Surrogate-model predictions

Crystal  Symmetry  Case  Functional  Result
monoclinic ZrO2  -  Cu_i-Ga_Zr associate  ML-HSE06  Eb for (Ga_Zr–Cu_i) (q = +2) from Ga_Zr (q = 0) + Cu_i (q = +2) (energy cost of separating the pair) 1.11 eV
HfZrO4  Pc, No. 7  Ti_Hf-Cu_Hf associate, atomically ordered alloy  ML-predicted HSE06  Eb for (Cu_Hf–Ti_Hf) (q = -3) from Cu_Hf (q = -3) + Ti_Hf (q = 0) (energy cost of separating the pair) 0.36 eV